Machine-learning estimates, not calculations

[surrogate r2SCAN+rVV10] Fd-3m ScNi2(111) on R-3m Ba3P2O8(0001) (remark: this method failed a lab check: work of separation): work of separation = 1.1 J/m²
[surrogate r2SCAN+rVV10] P63/mmc ruthenium(10-11)/F-43m beryllium sulfide (100) interface (remark: this method failed a lab check: work of separation): work of separation = 2.3 J/m²
[surrogate r2SCAN+rVV10] Fm-3m SrF2(110) on P21/c Ca3WO6(001): work of separation = 0.9 J/m²
[surrogate r2SCAN+rVV10] Pbam Ru5Si3(010)/P63/mmc Ta2AlC(0001) interface: work of separation = 5.4 J/m²
[surrogate r2SCAN+rVV10] Pm-3m Ti3AlN(100)/Pm-3m tetrairon nitride (100) interface: work of separation = 4.2 J/m²
[surrogate r2SCAN+rVV10] P4/mbm V3B2(100)/Pm-3m potassium tantalate (110) interface (remark: this method failed a lab check: work of separation): work of separation = 2.6 J/m²
[surrogate r2SCAN+rVV10] Fm-3m tantalum carbide (100)/P42/mnm tantalum dioxide (110) interface: work of separation = 1.1 J/m²
[surrogate r2SCAN+rVV10] P-31m ditantalum nitride (10-10)/C2/c LiTa3O8(110) interface (remark: this method failed a lab check: work of separation): work of separation = 1.7 J/m²
[surrogate r2SCAN+rVV10] Pm-3m HfRu(100)/P63/mmc dysprosium(0001) interface: work of separation = 4.1 J/m²
[surrogate r2SCAN+rVV10] Ce(111) on BaWO4(001) (scheelite structure) (remark: this method failed a lab check: a work of adhesion's change between two substrates): work of separation = 1.2 J/m²
[surrogate r2SCAN+rVV10] C2/m niobium diantimonide (20-1)/I4/mmm barium peroxide (001) interface (remark: this method failed a lab check: work of separation): work of separation = 0.6 J/m²
[surrogate r2SCAN+rVV10] F-43m ErNiSb(110) on P63/mmc AgAlO2(10-10): work of separation = 1.6 J/m²
[surrogate r2SCAN+rVV10] lead(111) in contact with Zr-terminated strontium zirconate (010) (remark: this method failed a lab check: a work of adhesion's change between two substrates): work of separation = 0.6 J/m²
[surrogate r2SCAN+rVV10] Im-3m iron(100)/Fm-3m tantalum carbide (100) interface: work of separation = 3 J/m²
[surrogate r2SCAN+rVV10] Fm-3m LaN(100) on P-421m BaTe3(001): work of separation = 0.8 J/m²
[surrogate r2SCAN+rVV10] Cmc21 Si2N2O(110) on Pnma Ca2Ge(001): work of separation = 2 J/m²
[surrogate r2SCAN+rVV10] I4/mmm Y2BiO2(103)/Pnma Ir3Si4(100) interface: work of separation = 1.9 J/m²
[surrogate r2SCAN+rVV10] Fm-3m nickel(111)/P4/nmm lead fluorobromide (001) interface (remark: this method failed a lab check: work of separation): work of separation = 0.6 J/m²
[surrogate r2SCAN+rVV10] cadmium(0001) in contact with diamond-type carbon(110) (remark: this method failed its lab check): work of separation = 1.6 J/m²
[surrogate r2SCAN+rVV10] Cmcm Nb2B3(010)/F-43m indium phosphide (110) interface (remark: this method failed a lab check: work of separation): work of separation = 2.6 J/m²
[surrogate r2SCAN+rVV10] R-3m molybdenum diboride (10-14)/P63/mmc lanthanum fluoride selenide (10-12) interface (remark: this method failed a lab check: work of separation): work of separation = 1.2 J/m²
[surrogate r2SCAN+rVV10] Pnma lanthanum ferrite (100)/Pnma strontium stannate (101) interface: work of separation = 1.7 J/m²
[surrogate r2SCAN+rVV10] R-3c sodium nitrate (10-11)/P63/mmc copper aluminum oxide (11-20) interface: work of separation = 0.5 J/m²
[surrogate r2SCAN+rVV10] Ti(0001) on TaN(001) (rock salt structure) (remark: this method has passed no lab check, and failed one on pairs that react): work of separation = 3.7 J/m²
[surrogate r2SCAN+rVV10] Pnma nickel monosilicide (001)/R-3m RbPrSe2(10-11) interface (remark: this method failed a lab check: work of separation): work of separation = 0.8 J/m²
[surrogate r2SCAN+rVV10] P-6m2 tungsten carbide (10-11)/Cmcm CaAg(010) interface: work of separation = 1.9 J/m²
[surrogate r2SCAN+rVV10] Fm-3m Co2MnSi(111)/P-3m1 magnesium bromide (0001) interface (remark: this method failed a lab check: work of separation): work of separation = 0.5 J/m²
[surrogate r2SCAN+rVV10] Im-3m V(100) on I-4 ZnGa2S4(100) (remark: this method failed a lab check: work of separation): work of separation = 2.3 J/m²
[surrogate r2SCAN+rVV10] Fm-3m ZrB12(110) on Fm-3m Ir(110): work of separation = 5.1 J/m²
[surrogate r2SCAN+rVV10] Fd-3m MgCu2(110)/P63/m Ti3Se4(10-10) interface: work of separation = 1.6 J/m²
[surrogate r2SCAN+rVV10] P63/mmc RhTe(10-10) on P4/nmm LaCuOSe(102) (remark: this method failed a lab check: work of separation): work of separation = 0.5 J/m²
[surrogate r2SCAN+rVV10] P63/mmc vanadium aluminum carbide (0001)/Fm-3m K2Pt(110) interface (remark: this method failed a lab check: work of separation): work of separation = 1.8 J/m²